Estimated by a model fitted to DFT

## RbHgF$_{3}$(100)/HgCdTe$_{2}$(001) [zincblende (100)] interface
surrogate r²SCAN+rVV10 results
work of separation W$_{sep}$: 0.54 J/m^2

## P4/mmm TiAl(101) on Cmc21 Y3GaO6(110)
surrogate r²SCAN+rVV10 results
remark: this method failed a lab check: work of separation
work of separation W$_{sep}$: 1.3 J/m^2

## I4/mmm ZrH2(101) on P63/mmc C(0001)
surrogate r²SCAN+rVV10 results
work of separation W$_{sep}$: 0.48 J/m^2

## P63/mmc Ti2InN(0001) on R-3m Pt3Te4(0001)
surrogate r²SCAN+rVV10 results
work of separation W$_{sep}$: 2.68 J/m^2

## rhombohedral MoS$_{2}$(0001)/OsAs$_{2}$(010) interface
surrogate r²SCAN+rVV10 results
work of separation W$_{sep}$: 0.43 J/m^2

## Fm-3m LaS(100) on Pnnm RuSb2(010)
surrogate r²SCAN+rVV10 results
remark: this method failed a lab check: work of separation
work of separation W$_{sep}$: 1.47 J/m^2

## P6/mmm HfB2(10-11) on P63/mmc InGaO3(11-20)
surrogate r²SCAN+rVV10 results
remark: this method failed a lab check: work of separation
work of separation W$_{sep}$: 2.23 J/m^2

## Ag$_{2}$SO$_{4}$(001)/Cu$_{2}$ZnSiS$_{4}$(110) interface
surrogate r²SCAN+rVV10 results
work of separation W$_{sep}$: 0.76 J/m^2

## HfB$_{2}$(10$\bar{1}$1)/NbIr(110) interface
surrogate r²SCAN+rVV10 results
work of separation W$_{sep}$: 4.67 J/m^2

## InBi(001)/Ac(111) interface
surrogate r²SCAN+rVV10 results
work of separation W$_{sep}$: 1.52 J/m^2

## In(110)/Pd$_{3}$S(111) interface
surrogate r²SCAN+rVV10 results
work of separation W$_{sep}$: 2.84 J/m^2

## V(100)/ErSb(100) interface
surrogate r²SCAN+rVV10 results
work of separation W$_{sep}$: 2.85 J/m^2